Task: estimate the ML-r2SCAN+rVV10 result for C14H14AlIN2O2 in Pc.
Answer: formation energy with SOC -0.24 eV/atom

Q: What does ML-r2SCAN+rVV10 give for Ba2Au2Sn in C222?
A: The formation energy with SOC is -0.77 eV/atom.

Task: estimate the ML-r²SCAN result for Au2Cu2O2TeSe in P4mm.
Answer: formation energy with SOC -0.27 eV/atom

Task: estimate the ML-r²SCAN result for SrBi2AuO6 in No. 146.
Answer: formation energy with SOC -1.20 eV/atom

Q: What does ML-r2SCAN+U give for Sr4CrTa3O12 in No. 229?
A: The formation energy with SOC is -3.14 eV/atom.

Task: estimate the ML-r²SCAN result for Ca2MgMoO6 in Ia-3.
Answer: formation energy with SOC -2.85 eV/atom

Task: estimate the ML-r²SCAN result for BaFeZrP2 in No. 119.
Answer: formation energy with SOC -1.06 eV/atom

Q: What does ML-r²SCAN give for YNi2GaSi in No. 66?
A: The formation energy with SOC is -0.75 eV/atom.

Q: What does ML-r2SCAN+rVV10 give for ZnBiCuTe3 in No. 11?
A: The formation energy with SOC is -0.15 eV/atom.

Q: What does ML-r²SCAN give for Th2Re2P2C in No. 12?
A: The formation energy with SOC is -0.87 eV/atom.

Q: What does ML-r²SCAN give for LaCr2Al4Si in No. 129?
A: The formation energy with SOC is -0.28 eV/atom.

Q: What does ML-r²SCAN give for Zr2FeRe2CuAl2 in No. 115?
A: The formation energy with SOC is -0.30 eV/atom.